Predictions of a model fitted to DFT for known or invented materials.

We ran ML-DFT-r2SCAN on the interface between crystalline Ru3Pd and amorphous ZrO2 (remark: a learned potential made the glass; this method failed a lab check) and found that its effective gate work function φ_m,eff is 4.64 eV.
We ran ML-DFT-r2SCAN on the interface between W3Mn and amorphous SiO2 (remark: a learned potential made the glass; this method failed a lab check) and found that its effective gate work function φ_m,eff is 4.20 eV.
We ran ML-DFT-r2SCAN on the interface between CrTi and amorphous Al2O3, with 7 O/nm² at the interface (remark: a learned potential made the glass; this method failed a lab check) and found that its effective gate work function φ_m,eff is 3.92 eV.
When crystalline Ta3NbC4 on amorphous Al2O3 is calculated with ML-DFT-r2SCAN (remark: a learned potential made the glass; this method failed a lab check), the effective gate work function φ_m,eff is 3.88 eV.
When the interface between largely disordered Tl3Ti and amorphous HfSiO4 is calculated with ML-DFT-r2SCAN (remark: a learned potential made the glass; this method failed a lab check), the effective gate work function φ_m,eff is 3.97 eV.
When the interface between TcTi and amorphous ZrO2 is calculated with ML-DFT-r2SCAN (remark: a learned potential made the glass; this method failed a lab check), the effective gate work function φ_m,eff is 3.96 eV.
We ran ML-DFT-r2SCAN on the interface between W3Sn and amorphous ZrO2, with 2 O/nm² at the interface (remark: a learned potential made the glass; this method failed a lab check) and found that its effective gate work function φ_m,eff is 4.32 eV.
We ran ML-DFT-r2SCAN on the interface between Pd3Be and amorphous SiO2 (remark: a learned potential made the glass; this method failed a lab check) and found that its effective gate work function φ_m,eff is 4.62 eV.
We ran ML-DFT-r2SCAN on the interface between largely disordered BeTa and amorphous Al2O3, with 2 O/nm² at the interface (remark: a learned potential made the glass; this method failed a lab check) and found that its effective gate work function φ_m,eff is 3.80 eV.
We ran ML-DFT-r2SCAN on crystalline TiCr on amorphous HfO2 (remark: a learned potential made the glass; this method failed a lab check) and found that its effective gate work function φ_m,eff is 3.67 eV.
When the interface between CrZn and amorphous HfO2, with 4.5 O/nm² at the interface is calculated with ML-DFT-r2SCAN (remark: a learned potential made the glass; this method failed a lab check), the effective gate work function φ_m,eff is 4.42 eV.
When the interface between La3Cd and amorphous HfSiO4, with 7 O/nm² at the interface is calculated with ML-DFT-r2SCAN (remark: a learned potential made the glass; this method failed a lab check), the effective gate work function φ_m,eff is 3.68 eV.